Estimated by a model fitted to DFT

ML-r2SCAN+rVV10 predicts that Pm-3m VRh3(100) on Pnma YScO3(001) (remark: this method failed a lab check: work of separation) has an ideal work of separation of 2.4 J/m².

ML-r2SCAN+rVV10 gives P-4m2 AlGaAs2(100) [zincblende (110)] on Cmc21 SrBi2Ta2O9(100) an ideal work of separation of 1.34 J/m².

ML-r2SCAN+rVV10 gives the hexagonal Zr₂InN(0001)/cubic CuAu₃(110) interface an ideal work of separation of 3.76 J/m².

ML-r2SCAN+rVV10 predicts that the TiO₂(100) [P4₂/mnm]/rhombohedral NaScO₂(101̄1) interface has an ideal work of separation of 0.77 J/m².